non-crystalline La0.44Nb0.26Zr0.24Hf0.06O1.91; ML-r2SCAN+rVV10 (remark: a learned potential made the glass); formation energy -3.53 eV/atom